Compound, Symmetry, Method, Plasma frequency [eV]
YNi9Cu2, I4_1/amd, ML-r²SCAN, 3.38